ML-r²SCAN predicts that the (010) face of calcium rhodium silicide Ca2RhSi (space group No. 11) has a work function φ of 2.69 eV.
ML-GGA-PBEsol gives the (010) surface of Rh2VSi (space group Cmcm) a work function φ of 4.83 eV.